Surrogate-model predictions

* Si [Fd-3m], interstitial C with charge +2, diamond-cubic: ML-estimated r2SCAN migration enthalpy 0.75 eV
* β-Ga2O3, Cu_Ga-V_Ga pair carrying total charge -5: ML-estimated HSE06 rate-limiting migration barrier 1.89 eV
* rhombohedral LaAlO3, complex of sodium in place of one lanthanum atom and a lanthanum vacancy: estimated HSE06 (remark: shallow levels aren't counted) -4/-5 level relative to the VBM 1.37 eV
* bixbyite In2O3, nearest-neighbour pair of Ca substituting for In and a single Cl interstitial: ML-estimated HSE06 complex binding energy, Ca_In(-1) + Cl_i(+1) → Ca_In–Cl_i(0) 0.81 eV
* wurtzite GaN, nearest-neighbour configuration of Li at a site normally held by Ga and Cu at an interstitial site: ML-predicted HSE06 (remark: shallow levels aren't counted) transition level above valence band (0/-1) 1.78 eV
* GaAs [F-43m], Cl hopping via vacancies, zinc-blende, on As's site, paired with a vacancy of As, charge -1: surrogate r2SCAN activation energy for migration 2.51 eV
* wurtzite AlN, one C atom in an interstitial position and a single Ti atom replacing Al side by side: ML-predicted HSE06 (remark: shallow levels aren't counted) ε(+3/+2) above the valence band maximum 0.81 eV
* tungstenite (WS2) [P63/mmc], first-neighbour pair formed by Ti at a site normally held by W and C at a site normally held by S: ML-predicted HSE06 binding energy (positive if they attract) (between neutral defects) 0.3 eV